# A fitted model's guesses for possibly hypothetical materials

crystal	space group	system	method	valence band maximum below the vacuum level [eV]
MgSb2Sn	P21	(001) facet	ML-r²SCAN	4.9
Mg3SSe2	Cmc21	(100) facet	ML-r²SCAN	6.7
SrNiRu2O8	C2/m	(100) surface	ML-r2SCAN+U	6.2
Hg3MgTe4	P-43m	(331) facet	ML-r²SCAN	5.4
lead manganese tungstate	Fm-3m	(111) facet	ML-r2SCAN+U+rVV10	4.3
PbSe4Tl2	Pnma	(100) facet	ML-r2SCAN+rVV10	5.1
Ba2LiMg3O9Tc	P21/c	(001) facet	ML-r2SCAN+U	4.7
BeInPSe	R3m	(11-20) surface	ML-r²SCAN	5.6
Ga5AsP4	Cmc21	(510) surface	ML-r2SCAN+rVV10	5.5
dipotassium tetrachlorocobaltate	P21/c	(11-1) facet	ML-r²SCAN	5.9
yttrium orthoarsenate	Imma	(110) facet	ML-r²SCAN	7.6
Be3PoTe2	Imm2	(110) facet	ML-r²SCAN	5.3